Properties predicted by machine learning for real and hypothetical materials (not calculations).

| compound | theory | mass density ρ_m [g/cm3] |
|---|---|---|
| amorphous Ge53Ga15Te22Se10 | an ML model of a learned potential | 5.01 |
| amorphous Fe63Er22Al15 oxynitride with 31% N | an ML model of a learned potential | 4.83 |
| amorphous Si59La33Y8 oxynitride with 9% N | an ML model of a learned potential | 4.12 |
| non-crystalline Si0.41Mg0.4Al0.19Ox | an ML model of a learned potential | 2.63 |
| non-crystalline germanium-tellurium (25 at.% Ge and 75 at.% Te) | an ML model of a learned potential | 5.33 |
| amorphous Al68Se25Sc7 oxide | an ML model of a learned potential | 3.33 |
| amorphous Ge25Si4S71 | an ML model of a learned potential | 2.19 |
| non-crystalline Si–Sb–Se (53 at.% Si, 17 at.% Sb and 30 at.% Se) | an ML model of a learned potential | 3.94 |